CCrNbSe (space group P-6m2) | ML-DFT (r2SCAN) | Drude plasma energy ħΩ_p 2.42 eV
TiTaFe4 (space group P-3m1) | ML-DFT (r2SCAN) | Drude plasma energy ħΩ_p 3.04 eV
TaAg9Al2 (space group P4/mmm) | ML-DFT (r2SCAN) | Drude plasma energy ħΩ_p 4.76 eV
Ir3Ge2Te (space group Pnma) | ML-r2SCAN+rVV10, from the Fermi surface | mean plasma frequency 3.42 eV
Sc2Tc3Ru (space group P63/mmc) | ML-DFT (r2SCAN) | Drude plasma energy ħΩ_p 3.95 eV
BaLa16InCu5Ag5 (space group P4/mmm) | ML-DFT (r2SCAN) | Drude plasma energy ħΩ_p 2.45 eV
Ag2Au9MgSr2 (space group C222) | ML-DFT (r2SCAN) | Drude plasma energy ħΩ_p 4.66 eV
GaNb2Pd9 (space group P4/mmm) | ML-r2SCAN, from the Fermi surface | mean plasma frequency 2.51 eV
Ag3BiSb4Sr2 (space group P-4m2) | ML-r2SCAN+rVV10 | Drude plasma energy ħΩ_p 4.46 eV
MoNb2O9Sr3 (space group P-3m1) | ML-r2SCAN+U | Drude plasma energy ħΩ_p 2.81 eV
Al8GaGe2Ir7Y3 (space group Immm) | ML-DFT (r2SCAN) | Drude plasma energy ħΩ_p 3.48 eV
InPdSr2 (space group P21/m) | ML-DFT (r2SCAN) | ħω_p (r²SCAN) 3.22 eV